Machine-learning estimates, not calculations

crystal; theory; remark; work of separation W_sep [J/m2]
TiAl-terminated Ti3AlC (001) with a CuAu (101) overlayer; ML-predicted r²SCAN+rVV10; this method has passed no lab check, and failed one on pairs that react; 2.97